Predictions of a model fitted to DFT.

Calculations on amorphous Ni–Mo–Si–B alloy (52 at.% Ni, 9 at.% Mo, 30 at.% Si and 9 at.% B) with ML-r²SCAN (remark: a learned potential made the glass; the modulus is about 15% above a fully relaxed glass's) yield a Young's modulus of 156 GPa.

Calculations on SrMgP2 (P-62m) (at 300 K) with ML-r2SCAN+rVV10 yield an isotopically pure lattice thermal conductivity of 6.1 W/(m K).

Calculations on double-layer ZrTiS4 with ML-r2SCAN+rVV10 (remark: this method failed a lab check) yield a work of separation of 0.296 J/m².

Calculations on a neutral O vacancy (V_O) in Hf3SnS4O4 (P213) (O-rich growth conditions) with ML-r²SCAN yield a defect formation energy of 4.41 eV.

Calculations on Fe2SiB2 (I-43d) with ML-r²SCAN yield a resistivity at 300 K of 50 μΩ cm.

Calculations on Cu (111) bonded to bixbyite-structured Y2O3 (110) with ML-r2SCAN+rVV10 (remark: this method failed a lab check) yield a work of separation of 1.12 J/m².

With ML-r²SCAN, we obtain for Ra2BiTaO6 (C2/m) an electronic permittivity of 5.18.

Calculations on a Ba vacancy (V_Ba) in Sr2BaPdO5 (Cmc21) with ML-DD-RSH-CAM (remark: further charges may be stable) yield a transition level above valence band (+1/0) of 1.00 eV.